{"formula": "Rb2Ca3SnAs4", "sg": "Cm, no. 8", "xc": "ML-HSEsol", "ion-clamped dielectric constant": 6.4}